A fitted model's guesses for known or invented materials (not simulated directly):

Formula  Space group  System  Theory  Remark  Result
ZrRh2Si2  I4/mmm  -  ML-r²SCAN  -  predicted VBM–CBM gap 0.0 eV
cubic Cu3NbTe4  P-43m, No. 215  tellurium-site fluorine, in the growth that favours it most  ML-r²SCAN+rVV10 with HSE06 band edges  further charges may be stable  ΔHf (EF = E_VBM + Eg/2) 2.3 eV
amorphous Ga0.71Si0.11Nb0.1Al0.08O1.655  -  -  ML-r²SCAN+rVV10  a learned potential made the glass  E 102 GPa
Fe in the Ag matrix (T = 550 K)  -  -  ML-r²SCAN  -  ΔG_seg (bulk → GB) -0.1 eV
amorphous S9Sb57Se24Te10  -  -  ML-r²SCAN  a learned potential made the glass  static relative permittivity 38
tungsten trioxide (001)/cubic copper(I) iodide (110) interface  -  -  ML-r²SCAN+rVV10 with HSE06 band edges  -  valence band offset (WO3 relative to CuI) -2.0 eV
BaPd2  Fd-3m  -  ML-r²SCAN  -  predicted VBM–CBM gap 0.0 eV
rhombohedral O8PuZr3  R-3m, No. 166  -  ML-r²SCAN  -  hole effective mass mh* 5 m_0
copper dialuminide deposited on Cd2SeTe(001)  -  -  ML-r²SCAN  -  interfacial energy 0.7 J m⁻²
rhombohedral Cu3LaS3  R-3, No. 148  -  ML-r²SCAN  without LO-TO splitting  top zone-centre optical mode 313 cm^-1
Pr5V3PtO16  C2  -  ML-HSE06  -  electronic dielectric constant 4.4
rhombohedral Al14FeRu2U  R3m, No. 160  -  ML-r²SCAN  -  ΔEf -0.3 eV per atom